1. La5Pd2Ge [I4/mcm]: ML-r²SCAN plasma frequency 2.09 eV